Estimates, from a fitted model

For each compound: ML-estimated highest zone-center phonon frequency [THz]; ML-estimated thermal conductivity [W/(m K)]; ML-estimated melting point T_m [K]; ML-estimated formation enthalpy [eV per atom]; ML-estimated Debye temperature θ_D [K]
CsRb2InF6 (cesium rubidium indium fluoride) = 14.6, 1.2, 1250, -2.96, 220
BaFeSeTe = 7.34, 1.3, 1456, -1.20, 198
Cd2FeH6 = 59.0, 1.8, 737, 0.04, 341
FeNd2O4 (iron neodymium oxide) = 18.0, 2.7, 2010, -3.07, 391
CdPb intermetallic = 2.62, 50, 517, -0.02, 95.4
Ag3Ir2O6Rb = 20.1, 1.7, 1215, -0.73, 215
Ba2YAl3O8 (barium yttrium aluminum oxide) = 26.2, 2.1, 2063, -3.51, 431
Gd2Mn0.9CoCu0.1O6 (P21/c) = 19.0, 2.7, 1795, -2.78, 412
GeO6S2 = 32.2, 4.8, 638, -1.43, 318
CuSO2 = 28.4, 1.8, 639, -0.92, 301
Ba4Hf2O13Sr2W = 24.1, 1.9, 2462, -3.31, 380
As3Cs2 = 8.28, 0.75, 894, -0.52, 135
Cs3In2I9 = 5.05, 0.34, 709, -1.16, 102
CaZrCl6 = 10.6, 1.6, 878, -2.34, 196
Ge1.431Sn0.159Bi1.94Te5 (P-3m1) = 5.34, 0.60, 806, -0.22, 160
GdCoO3 (gadolinium cobalt oxide) = 20.1, 5.6, 2041, -2.59, 463